formula  space group  system  theory  result
Bi2SO2  R-3m, No. 166  at 300 K  ML-r2SCAN+rVV10  isotopically pure κph 2.17 W/m-K
C30H22N2  P-1, No. 2  at 300 K  ML-r2SCAN meta-GGA  isotopically pure κph 1.81 W/m-K
SrMn2CrF8  Cmmm  at 300 K  ML-r2SCAN+U  isotopically pure κph 2.54 W/m-K
GaInZnSe4  I-4, No. 82  -  ML-r2SCAN+rVV10  lattice contribution to the thermal conductivity at 300 K (directional average, single isotope per element, r2SCAN + BTE) 6.5 W/m-K
Cs3P6N11  P4_132, No. 213  at 300 K  ML-r2SCAN meta-GGA  isotopically pure κph 3.20 W/m-K
HfNBr  Pmmn, No. 59  -  ML-r2SCAN+rVV10  lattice contribution to the thermal conductivity at 300 K (directional average, single isotope per element, r2SCAN + BTE) 9.4 W/m-K
VNa3O4  Cmm2, No. 35  at 300 K  ML-r2SCAN meta-GGA  isotopically pure κph 2.86 W/m-K
TcC2O6  P1, No. 1  at 300 K  ML-r2SCAN+U  isotopically pure κph 4.7 W/m-K
NiCdF4  Cmmm, No. 65  at 300 K  ML-r2SCAN+U  isotopically pure κph 6.9 W/m-K
Cd3MgTe8  R-3, No. 148  at 300 K  ML-r2SCAN+rVV10  isotopically pure κph 0.91 W/m-K
Zn4MgS5  I-4, No. 82  -  ML-r2SCAN+rVV10  lattice contribution to the thermal conductivity at 300 K (directional average, single isotope per element, r2SCAN + BTE) 20.8 W/m-K
K3Zn2HF6  I4/mmm  at 300 K  ML-r2SCAN meta-GGA  isotopically pure κph 2.03 W/m-K
MgSi2Se5  P21  temperature: 300  ML-r2SCAN+rVV10  lattice contribution to the thermal conductivity at 300 K (directional average, single isotope per element, r2SCAN + BTE) 2.16 W/m-K
Tl3Cu3V2S8  C2  temperature: 300  ML-r2SCAN meta-GGA  lattice contribution to the thermal conductivity at 300 K (directional average, single isotope per element, r2SCAN + BTE) 0.37 W/m-K
RaCuCO3F2  Pbcm, No. 57  at 300 K  ML-r2SCAN meta-GGA  isotopically pure κph 1.73 W/m-K
AgGaSnS4  Imma  at 300 K  ML-r2SCAN meta-GGA  isotopically pure κph 2.13 W/m-K
InLiCs2P2  P-43m, No. 215  temperature: 300  ML-r2SCAN meta-GGA  lattice contribution to the thermal conductivity at 300 K (directional average, single isotope per element, r2SCAN + BTE) 1.52 W/m-K
CePbRb2Se4  P2/m, No. 10  at 300 K  ML-r2SCAN meta-GGA  isotopically pure κph 1.22 W/m-K
Zr3K2OF12  R-3m, No. 166  at 300 K  ML-r2SCAN meta-GGA  isotopically pure κph 1.55 W/m-K
Ca5SiGeSe5O4  C2/m  at 300 K  ML-r2SCAN meta-GGA  isotopically pure κph 0.97 W/m-K
TaScO3S  P-1, No. 2  at 300 K  ML-r2SCAN meta-GGA  isotopically pure κph 7.4 W/m-K
BaSrFeCuO4  Cc  temperature: 300  ML-r2SCAN meta-GGA  lattice contribution to the thermal conductivity at 300 K (directional average, single isotope per element, r2SCAN + BTE) 2.11 W/m-K
Al4In3NaSe8  P1, No. 1  -  ML-r2SCAN+rVV10  lattice contribution to the thermal conductivity at 300 K (directional average, single isotope per element, r2SCAN + BTE) 0.75 W/m-K
TaAg3Te4  P-43m, No. 215  at 300 K  ML-r2SCAN+rVV10  isotopically pure κph 2.13 W/m-K
Cu2InGaSeS3  P1  at 300 K  ML-r2SCAN meta-GGA  isotopically pure κph 6.9 W/m-K
Fe2Ba4Na2KH15  P-3m1, No. 164  temperature: 300  ML-r2SCAN meta-GGA  lattice contribution to the thermal conductivity at 300 K (directional average, single isotope per element, r2SCAN + BTE) 4.2 W/m-K
Na3CO3Cl  R-3c, No. 167  -  ML-r2SCAN+rVV10  lattice contribution to the thermal conductivity at 300 K (directional average, single isotope per element, r2SCAN + BTE) 1.52 W/m-K
Mg4GdNaK3P5  P-1, No. 2  -  ML-r2SCAN meta-GGA  lattice contribution to the thermal conductivity at 300 K (directional average, single isotope per element, r2SCAN + BTE) 1.99 W/m-K
YOBr  P4/nmm  -  ML-r2SCAN+rVV10  lattice contribution to the thermal conductivity at 300 K (directional average, single isotope per element, r2SCAN + BTE) 6.9 W/m-K
GaMgCuTe3  C222_1, No. 20  temperature: 300  ML-r2SCAN+rVV10  lattice contribution to the thermal conductivity at 300 K (directional average, single isotope per element, r2SCAN + BTE) 8.0 W/m-K
GaCo2PdSe4  I-42m, No. 121  -  ML-r2SCAN meta-GGA  lattice contribution to the thermal conductivity at 300 K (directional average, single isotope per element, r2SCAN + BTE) 4.9 W/m-K
CaLi6Si4O13  P1, No. 1  -  ML-r2SCAN meta-GGA  lattice contribution to the thermal conductivity at 300 K (directional average, single isotope per element, r2SCAN + BTE) 4.8 W/m-K